Values estimated by a neural network for known or invented materials (not first-principles results).

We ran ML-HSE06 with spin–orbit coupling on the AlP0.4375Sb0.5625/AlAs heterojunction, coherently strained to (001)-oriented GaAs (remark: this method failed a lab check) and found that its valence-band edge of AlP0.4375Sb0.5625 above that of AlAs is 0.8 eV.
We ran ML-r²SCAN+rVV10 with HSE06 band edges on Fm-3m Au(111) on F-43m InSb(110) (remark: this method failed a lab check) and found that its ΦBn is -0.2 eV.
When non-crystalline As32Ga12Ge7Se49 is calculated with an ML model of a learned potential, the volumetric mass density is 4.5 g/cm³.
When non-crystalline Si0.54Ba0.24B0.22OxNy (N/(N+O) = 0.66) is calculated with ML-r²SCAN+rVV10 (remark: a learned potential made the glass), the Young's modulus E is 88 GPa.
We ran ML-r²SCAN+rVV10 on non-crystalline C78N8Ta14 (1.827 g/cc) (remark: a learned potential made the glass) and found that its Young's modulus E is 158 GPa.
When Eu2TeCl2 in P4/mmm is calculated with ML-HSE, the estimated band gap Eg is 2.0 eV.
We ran ML-r²SCAN on Cs3Na2LaSnF12 in Fm-3m and found that its elastic shear modulus is 20 GPa.
When cuprite Cu2O (110) covered by cubic BaSe (100) is calculated with ML-r²SCAN+rVV10 with HSE06 band edges, the valence-band edge of BaSe above that of Cu2O is -0.5 eV.